Machine-learning estimates, not calculations

## monoclinic HfO2 (P21/c), B on Hf's site next to In on Hf's site
ML-predicted HSE06 results
binding energy of the complex (n-type limit, EF = Ec, energy released on pairing): -0.24 eV

## wurtzite gallium nitride, substitutional Y impurity at the Ga site adjacent to the Cu interstitial
ML-estimated HSE06 results
binding energy of the complex (neutral pair from neutral constituents, energy released on pairing): 0.28 eV

## baddeleyite (zirconia), substitutional In impurity at the Zr site adjacent to the Co interstitial
ML-predicted HSE06 results
binding energy of the complex ((In_Zr–Co_i)[0] formed from In_Zr[−1] + Co_i[+1], energy released on pairing): 0.48 eV

## θ-alumina, substitutional Sc impurity at the Al site adjacent to a substitutional W impurity at the Al site
estimated HSE06 results
binding energy of the complex (n-type limit, EF = Ec, energy released on pairing): 0.4 eV

## w-aluminum nitride, substitutional B impurity at the Al site adjacent to the Ni interstitial
ML-HSE06 results
binding energy of the complex (neutral pair from neutral constituents, energy released on pairing): 0.73 eV

## diamond cubic silicon, Pd on a lattice site adjacent to the Fe interstitial
surrogate HSE06 results
binding energy of the complex ((Pd_Si–Fe_i)[+1] formed from Pd_Si[0] + Fe_i[+1], energy released on pairing): 0.71 eV

## alpha-quartz silica (P3221, trigonal), substitutional As impurity at the Si site adjacent to the Na interstitial
ML-predicted HSE06 results
binding energy of the complex ((As_Si–Na_i)[−2] formed from As_Si[−1] + Na_i[−1], energy released on pairing): 0.82 eV

## 4H-SiC (P63mc), vacancy of C next to interstitial Cu
ML-HSE06 results
binding energy of the complex ((V_C–Cu_i)[+3] formed from V_C[+2] + Cu_i[+1], energy released on pairing): 0.27 eV